Machine-learning estimates, not calculations

We ran estimated HSE06 on an As substitutional on Hf paired with a Ge substitutional on Hf (AsHf–GeHf) in ordered Hf0.5Zr0.5O2 [Pc] (chemically ordered alloy) (remark: shallow levels aren't counted) and found that its transition level (1+/1-) above Ev is 3.46 eV.
We ran estimated HSE06 on a Cl substitutional on C paired with a P substitutional on C (ClC–PC) in 3C-silicon carbide [F-43m] (remark: shallow levels aren't counted) and found that its double donor level (2+/1+) above Ev is 2.07 eV.
We ran ML-estimated HSE06 on a Sc substitutional on Ga paired with a P vacancy defect (ScGa–VP) in gallium phosphide (GaP) (remark: shallow levels aren't counted) and found that its triple acceptor level (2-/3-) above Ev is 2.11 eV.
We ran ML-predicted HSE06 on Cl in an interstitial position paired with Ni in an interstitial position (Cl_i–Ni_i) in silicon (Si) (remark: shallow levels aren't counted) and found that its donor level (1+/0) above Ev is 1.02 eV.
We ran ML-predicted HSE06 on a Be substitutional on In paired with a Mo substitutional on In (BeIn–MoIn) in bixbyite indium oxide [Ia-3] (remark: shallow levels aren't counted) and found that its double donor level (2+/1+) above Ev is 2.06 eV.
When Be on B's site next to La on B's site in BN [F-43m] is calculated with estimated HSE06 (remark: shallow levels aren't counted), the donor level (1+/0) above Ev is 0.79 eV.
When a P substitutional on Hf paired with F in an interstitial position (P_Hf–F_i) in monoclinic hafnium oxide is calculated with surrogate HSE06 (remark: shallow levels aren't counted), the donor level (1+/0) above Ev is 0.94 eV.
When N on O's site next to Ta on Ga's site in beta-Ga2O3 [C2/m] is calculated with surrogate HSE06 (remark: shallow levels aren't counted), the triple donor level (3+/2+) above Ev is 0.97 eV.
When a Si substitutional on Sn paired with Na in an interstitial position (Si_Sn–Na_i) in rutile tin dioxide [P42/mnm] is calculated with ML-estimated HSE06 (remark: shallow levels aren't counted), the double donor level (2+/1+) above Ev is 0.15 eV.
When Sr on Al's site next to a vacancy of Al in wurtzite AlN [P63mc] is calculated with ML-predicted HSE06 (remark: shallow levels aren't counted), the triple acceptor level (2-/3-) above Ev is 2.9 eV.
We ran estimated HSE06 on an Al substitutional on Zr paired with Cl in an interstitial position (Al_Zr–Cl_i) in monoclinic zirconia (remark: shallow levels aren't counted) and found that its double acceptor level (1-/2-) above Ev is 3.97 eV.
We ran estimated HSE06 on Ga on Al's site next to Te on O's site in α-Al2O3 [R-3c] (remark: shallow levels aren't counted) and found that its donor level (1+/0) above Ev is 2.09 eV.